{"compound": "amorphous (Si0.61Hf0.39)O2", "method": "ML-r²SCAN with HSE06's shift", "remark": "a learned potential made the glass; this method failed a lab check", "predicted Tauc gap [eV]": 6.14}
{"compound": "amorphous Si52B30Zn10P8 oxide", "method": "ML-r²SCAN with HSE06's shift", "remark": "a learned potential made the glass; this method failed a lab check", "predicted Tauc gap [eV]": 6.40}